Q: What does ML-r²SCAN+rVV10 give for amorphous Si41Zn32Y18B9 oxynitride with 50% N (remark: a learned potential made the glass)?
A: The Young's modulus is 119 GPa.

Task: estimate the ML-r²SCAN+rVV10 result for (TiO2)0.611(Al2O3)0.292(La2O3)0.097 glass (remark: a learned potential made the glass).
Answer: Young's modulus 124 GPa

Task: estimate the ML-r²SCAN+rVV10 result for (ZnO)0.758(Ga2O3)0.143(Li2O)0.099 glass (remark: a learned potential made the glass).
Answer: Young's modulus 87 GPa

Q: What does ML-r²SCAN+rVV10 give for (Y2O3)0.51(Ta2O5)0.36(Sc2O3)0.13 glass (remark: a learned potential made the glass)?
A: The Young's modulus is 113 GPa.

Task: estimate the ML-r²SCAN+rVV10 result for amorphous Sn46Ba41Al13 oxide (remark: a learned potential made the glass).
Answer: Young's modulus 67 GPa

Q: What does ML-r²SCAN+rVV10 give for (Nb2O5)0.481(SiO2)0.519 glass (remark: a learned potential made the glass)?
A: The Young's modulus is 60 GPa.

Q: What does ML-r2SCAN meta-GGA give for non-crystalline Co72B20C8 (remark: a learned potential made the glass; the modulus is about 15% above a fully relaxed glass's)?
A: The Young's modulus is 188 GPa.

Q: What does ML-r²SCAN+rVV10 give for non-crystalline Ti84B16 (density 2.338 g/cm³) (remark: a learned potential made the glass)?
A: The Young's modulus is 123 GPa.